ML estimates for materials that may not exist (not first-principles results)

## HfPd3/InGaP2(001) interface
ML-DFT-r2SCAN results
interfacial energy σ: 1.00 J/m²

## ZrGa2/ZnO(000-1) interface
ML-DFT-r2SCAN results
interfacial energy σ: -1.99 J/m²

## PtGe2 on O-terminated diamond(110)
ML-DFT-r2SCAN results
interfacial energy σ: 0.86 J/m²

## Re2P on β-Ga2O3(-201)
ML-DFT-r2SCAN results
interfacial energy σ: 1.66 J/m²

## NbZn3/Ge(110) interface
ML-DFT-r2SCAN results
interfacial energy σ: 0.95 J/m²

## Mg2Y/H-terminated diamond(111) interface
ML-DFT-r2SCAN results
interfacial energy σ: -0.10 J/m²

## Hf2Au on InAs(110)
ML-DFT-r2SCAN results
interfacial energy σ: 0.19 J/m²

## ScCo/SiGe(001) interface
ML-DFT-r2SCAN results
interfacial energy σ: -0.08 J/m²

## Pd3B/Cd2SeTe(001) interface
ML-DFT-r2SCAN results
interfacial energy σ: 0.62 J/m²

## ScSe/CdSe(0001) interface
ML-DFT-r2SCAN results
interfacial energy σ: -0.72 J/m²

## ScGa3/ZnO(0001) interface
ML-DFT-r2SCAN results
interfacial energy σ: -4.09 J/m²

## PtBi2 on O-terminated diamond(111)
ML-DFT-r2SCAN results
interfacial energy σ: -1.71 J/m²

## AuCu/CdTe(001) interface
ML-DFT-r2SCAN results
interfacial energy σ: 0.73 J/m²

## ZrZn on Ga2AsP(001)
ML-DFT-r2SCAN results
interfacial energy σ: -0.28 J/m²

## WC on diamond(110)
ML-DFT-r2SCAN results
interfacial energy σ: 5.07 J/m²

## RhSn2/AlGaSb2(001) interface
ML-DFT-r2SCAN results
interfacial energy σ: 0.61 J/m²